## Ga<sub>2</sub>Bi<sub>4</sub>O<sub>9</sub> (No. 128), vanadium substitutional on Bi, in the growth that favours it most
ML-r²SCAN+rVV10 with HSE06 band edges results
remark: further charges may be stable
formation energy at the VBM for charge state +2: -1.80 eV

## SrTiO<sub>3</sub> (No. 20), interstitial Sr, in the growth that favours it most
ML-r²SCAN with HSE06 band edges results
remark: further charges may be stable
formation energy at the VBM for charge state +2: -0.39 eV

## SrY2O4 (Pnma), N on O's site, in the growth that favours it most
ML-r²SCAN with HSE06 band edges results
remark: further charges may be stable
formation energy at the VBM for charge state +2: -0.31 eV

## HgCd<sub>3</sub>Te<sub>4</sub> (No. 215), Te antisite on the Hg site, in the growth that favours it most
ML-r²SCAN+rVV10 with HSE06 band edges results
remark: further charges may be stable
formation energy at the VBM for charge state +2: 1.02 eV

## AgHg<sub>2</sub>LuTe<sub>4</sub> (No. 121), Mg substitutional on Lu, in the growth that favours it most
ML-r²SCAN+rVV10 with HSE06 band edges results
remark: further charges may be stable
formation energy at the VBM for charge state +2: 1.20 eV

## Ba<sub>2</sub>TiOF<sub>6</sub> (No. 9), S substitutional on F, in the growth that favours it most
ML-r²SCAN with HSE06 band edges results
remark: further charges may be stable
formation energy at the VBM for charge state +2: -3.82 eV

## AsIn3S4 (Cc), C on As's site, in the growth that favours it most
ML-r²SCAN+rVV10 with HSE06 band edges results
remark: further charges may be stable
formation energy at the VBM for charge state +2: 1.93 eV

## C<sub>6</sub>As (No. 166), As vacancy defect, in the growth that favours it most
ML-r²SCAN with HSE06 band edges results
remark: further charges may be stable
formation energy at the VBM for charge state +2: 3.68 eV

## MgCd<sub>3</sub>Se<sub>4</sub> (No. 31), Se antisite on the Cd site, in the growth that favours it most
ML-r²SCAN+rVV10 with HSE06 band edges results
remark: further charges may be stable
formation energy at the VBM for charge state +2: 0.71 eV

## Mg<sub>2</sub>PoS (No. 122), interstitial Mg, in the growth that favours it most
ML-r²SCAN+rVV10 with HSE06 band edges results
remark: further charges may be stable
formation energy at the VBM for charge state +2: -1.75 eV

## BeGe<sub>3</sub>As<sub>4</sub> (No. 14), Ge antisite on the As site, in the growth that favours it most
ML-r²SCAN with HSE06 band edges results
remark: further charges may be stable
formation energy at the VBM for charge state +2: 2.02 eV

## Ca<sub>4</sub>Ti<sub>2</sub>O<sub>7</sub>F<sub>2</sub> (No. 14), S substitutional on F, in the growth that favours it most
ML-r²SCAN with HSE06 band edges results
remark: further charges may be stable
formation energy at the VBM for charge state +2: -1.01 eV

## Ca<sub>2</sub>Si (No. 62), Mg substitutional on Ca, in the growth that favours it most
ML-r²SCAN with HSE06 band edges results
remark: further charges may be stable
formation energy at the VBM for charge state +2: 1.14 eV

## AgInSnTe<sub>4</sub> (No. 82), In antisite on the Ag site, in the growth that favours it most
ML-r²SCAN+rVV10 with HSE06 band edges results
remark: further charges may be stable
formation energy at the VBM for charge state +2: -0.49 eV

## SrZrN<sub>2</sub> (No. 129), N vacancy defect, in the growth that favours it most
ML-r²SCAN with HSE06 band edges results
remark: further charges may be stable
formation energy at the VBM for charge state +2: -1.99 eV

## As<sub>2</sub>S<sub>3</sub> (No. 14), Sn substitutional on As, in the growth that favours it most
ML-r²SCAN+rVV10 with HSE06 band edges results
remark: further charges may be stable
formation energy at the VBM for charge state +2: 0.40 eV

## BaSr<sub>2</sub>HgAs<sub>2</sub>F<sub>2</sub> (No. 129), As antisite on the F site, in the growth that favours it most
ML-r²SCAN with HSE06 band edges results
remark: further charges may be stable
formation energy at the VBM for charge state +2: 2.72 eV

## LaAsO<sub>4</sub> (No. 141), interstitial La, in the growth that favours it most
ML-r²SCAN with HSE06 band edges results
remark: further charges may be stable
formation energy at the VBM for charge state +2: -1.30 eV

## BeGeP<sub>2</sub> (No. 122), Ge antisite on the P site, in the growth that favours it most
ML-r²SCAN with HSE06 band edges results
remark: further charges may be stable
formation energy at the VBM for charge state +2: 1.80 eV

## Ca4Ta2O9 (P-3c1), Ta on Ca's site, in the growth that favours it most
ML-r²SCAN with HSE06 band edges results
remark: further charges may be stable
formation energy at the VBM for charge state +2: -6.62 eV

## InLaS<sub>3</sub> (No. 36), interstitial S, in the growth that favours it most
ML-r²SCAN+rVV10 with HSE06 band edges results
remark: further charges may be stable
formation energy at the VBM for charge state +2: -0.51 eV

## SrHfN<sub>2</sub> (No. 14), interstitial N, in the growth that favours it most
ML-r²SCAN with HSE06 band edges results
remark: further charges may be stable
formation energy at the VBM for charge state +2: 1.42 eV

## α-Tb<sub>2</sub>S<sub>3</sub>, Y substitutional on Tb, in the growth that favours it most
ML-r²SCAN with HSE06 band edges results
remark: further charges may be stable
formation energy at the VBM for charge state +2: 0.59 eV

## LiInSeS (I212121), Se vacancy, in the growth that favours it most
ML-r²SCAN with HSE06 band edges results
remark: further charges may be stable
formation energy at the VBM for charge state +2: -0.74 eV